Estimates, from a fitted model

# ML-estimated static dielectric constant; ML-estimated band-gap energy [electron volts]; ML-estimated melting point [K]; ML-estimated volume modulus [gigapascals]; ML-estimated Debye temperature θ_D [K]
RbAuCl1.2Br2.8 | 7.0 1.95 494 11.8 108
Al0.6C0.4N | 8.1 4.91 1422 122 698
GdAl2O5 | 11.0 6.20 2184 176 634
Cs3Rb4Ni3Ir2F21 | 5.5 2.02 939 33.3 216
O5Cl4 | 4.12 3.82 206 9.1 176
AgSiBO4 | 6.8 4.47 1305 118 492
PbCdS2O6 | 16.0 4.33 987 41.8 258
GdSn0.6Co0.4O2.968 | 16.5 3.03 2049 170 427
tetragonal Ho10Se14O (I4_1/acd, tetragonal) | 16.5 1.96 1824 72 233
BiSbTeS2 | 122 0.42 917 40.1 187
CoFe0.17Cr1.83O4 | 11.9 2.56 2178 196 561
LiTaZnO4 | 14.8 4.31 1591 121 427
Hf3MnS8 | 17.6 1.73 1656 44.8 243
SrSn(TeO3)3 | 15.8 3.78 1173 40.3 258
Zn2Si | 20.3 0.90 991 77 413
SeF4 | 7.0 5.94 250 10.8 184
KCa3SbO6 | 12.2 4.52 2059 97 478
Sr2LaSbO6 | 17.8 4.04 2318 127 417
Mg3BeCo8O16 | 9.7 2.09 2062 217 617
monoclinic Ca2NdNbO6 (C2/m, monoclinic) | 30.3 3.97 2420 139 466
BaGe2H6O8 | 7.4 5.20 886 42.1 350
Sc2Se4Fe | 14.3 1.25 1604 66 261
K3Gd2Nb3O12 | 21.9 4.19 1757 90 383
CsRbMnO2 | 11.3 2.69 1107 37.6 204
Bi0.4Y0.6VO4 | 22.2 2.68 1598 122 382
Ba3CuBr2O9 | 11.0 2.42 1198 53 274
Ti0.25Zr0.25Hf0.25Sn0.24Ge0.01O2 | 26.8 3.67 1977 180 488
tetragonal Ba1.95Sr0.05TbCe0.018NbO6.036 (I4/m, tetragonal) | 40.0 3.76 2585 141 406
Rb3NaBr2O7 | 6.4 5.41 810 23.9 238
Ba4SmB3S10 | 11.6 3.01 1421 37.8 241
Y2Si4O11 | 7.3 7.26 1695 95 546
CsNdAs4O12 | 8.7 4.50 1286 53 335